All results below come from a machine-learned surrogate that estimates what the named method would give; none is a calculation or measurement. Some random noise has been added.

System: carbon at a site normally held by Si at the interface of Si (001) with an overlayer of Hf2Cu (relaxed from COD 1524980) (remark: an idealized interface); functional: ML-estimated r2SCAN; best-site segregation energy (interface minus semiconductor interior): -0.9 eV.
For the silver-nitrogen pair (Ag(i)–N(O)) in quartz (silicon(IV) oxide) (P3221, No. 154), ML-estimated HSE06 gives the association energy (positive = bound) for neutral defects as 5.1 eV.
We consider the Co-Ti pair (Coᵢ–Tiᵢ) in alpha-Al₂O₃, for which the ML-estimated HSE06 E_b (positive = bound) for neutral pair from neutral constituents is 1.6 eV.
ML-estimated r²SCAN+rVV10 predicts the relaxed separation work (lower of the values for leaving the impurity on the film or on the substrate) for a layer of Ir (111) on a substrate of ZnGa2O4 (001) (spinel type) with a sheet density of 6.5e14 nitrogen atoms per cm² sandwiched between them (remark: this method failed a lab check: a work of adhesion's change between two substrates) to be 0.67 J m-2.
Based on ML-estimated r2SCAN, the best-site segregation energy (interface minus semiconductor interior) for an interstitial boron atom at the plane of contact between Hf2Si and SiGe (001) (remark: an idealized interface) is estimated at -4.0 eV.
ML-estimated r²SCAN+rVV10 | a film of NiAl (110) on BeAl2O4 (100) (olivine type) with hydrogen at 0.38 monolayer coverage at the interface (remark: this method failed a lab check: a work of adhesion's change between two substrates) | separation energy per unit area (after relaxation, impurity kept on the side that minimizes the energy) | 1.0 J m-2
The ML-estimated HSE06 functional places the complex binding energy (positive = bound) for neutral defects for a Si–Y defect pair (Si_As–Y_In) in CuAu-I ordered InGaAs2 (P-4m2, no. 115, an ordered alloy) at 0.2 eV.
ML-estimated r²SCAN+rVV10 | an overlayer of Ni (111) on TiO2 (101) (rutile structure) with 1/3 ML of carbon at the buried interface (remark: this method failed a lab check: a work of adhesion's change between two substrates) | film-substrate work of separation (including relaxation, with the impurity remaining on the surface where it is more stable) | about 0.9 J m-2
The ML-estimated r²SCAN+rVV10 result for the film-substrate work of separation (including relaxation, with the impurity remaining on the surface where it is more stable) of OsO2 (110) (rutile type) coated with TiN (001), with chlorine at 5.0 atoms per nm² at the boundary (remark: this method has passed no lab check, and failed one on pairs that react) is about 1.5 J m-2.
